Machine-learning estimates, not calculations

- HfRu(110)/As(0001) junction: ML-estimated r2SCAN+rVV10 interface separation energy 2.2 J/m²
- Li(110)/B-ended AlB2(0001): ML-estimated r2SCAN+rVV10 (remark: this method has passed no lab check, and failed one on pairs that react) work of interfacial separation per unit area 3.6 J/m²
- Al(111)/PbF2(110): ML-estimated r2SCAN+rVV10 (remark: this method failed a lab check: a work of adhesion's change between two substrates) work of interfacial separation per unit area 0.8 J/m²
- InTe(111)/cubic C(111) junction: ML-estimated r2SCAN+rVV10 (remark: this method failed a lab check: work of separation) interface separation energy 2.4 J/m²
- Tl(0001)/N-ended MoN(11−20): ML-estimated r2SCAN+rVV10 (remark: this method has passed no lab check, and failed one on pairs that react) work of interfacial separation per unit area 0.9 J/m²
- NbRu(110)/LaOF(001) junction: ML-estimated r2SCAN+rVV10 (remark: this method failed a lab check: work of separation) interface separation energy 1.5 J/m²
- NaInS2(10-14)/PdS2(001) junction: ML-estimated r2SCAN+rVV10 interface separation energy 0.5 J/m²
- ThIr5(11-21)/AlTi4N3(0001) junction: ML-estimated r2SCAN+rVV10 interface separation energy 5.6 J/m²
- Pnnm CrB4(101) on R-3c NdAlO3(01-12): ML-estimated r2SCAN+rVV10 (remark: this method failed a lab check: work of separation) interface separation energy 1.8 J/m²
- Hf(0001) on ScB2(10−11) (aluminium diboride structure): ML-estimated r2SCAN+rVV10 (remark: this method has passed no lab check, and failed one on pairs that react) work of interfacial separation per unit area 3.4 J/m²
- bcc W(110)/NdZn(100) junction: ML-estimated r2SCAN+rVV10 interface separation energy 3.6 J/m²
- P42/n Hf3Ge(100) on P63/mmc Tb(10-10): ML-estimated r2SCAN+rVV10 interface separation energy 3.1 J/m²
- trigonal SiO2(10-10)/CaGeN2(100) junction: ML-estimated r2SCAN+rVV10 interface separation energy 3.7 J/m²
- I4mm Pb2ZrTiO6(110) [perovskite (100)] on F-43m AlAs(110): ML-estimated r2SCAN+rVV10 interface separation energy 1.4 J/m²
- Hf(10-11)/SnSe(010) (Cmcm) junction: ML-estimated r2SCAN+rVV10 (remark: this method failed a lab check: work of separation) interface separation energy 2.7 J/m²
- Li(110)/HfSiO4(100): ML-estimated r2SCAN+rVV10 (remark: this method failed a lab check: a work of adhesion's change between two substrates) work of interfacial separation per unit area 1.2 J/m²
- TiSi2(001) (Fddd)/tetragonal MoO2(101) junction: ML-estimated r2SCAN+rVV10 interface separation energy 2.8 J/m²
- RuP2(101)/AgGaS2(101) junction: ML-estimated r2SCAN+rVV10 interface separation energy 1.2 J/m²
- Ag2BaSnSe4(001)/NaF(100) junction: ML-estimated r2SCAN+rVV10 interface separation energy 0.3 J/m²
- Th(111)/trigonal La2O3(0001) junction: ML-estimated r2SCAN+rVV10 (remark: this method failed a lab check: work of separation) interface separation energy 1.3 J/m²
- Ti(0001)/Na(110) junction: ML-estimated r2SCAN+rVV10 interface separation energy 1.3 J/m²
- HfS2(0001)/RbSmO2(10-11) junction: ML-estimated r2SCAN+rVV10 interface separation energy 0.4 J/m²
- Ba3In2O6(001)/KLaS2(10-14) junction: ML-estimated r2SCAN+rVV10 interface separation energy 1.3 J/m²
- TiAl(110)/Sr2Nb5O9(001) junction: ML-estimated r2SCAN+rVV10 interface separation energy 2.5 J/m²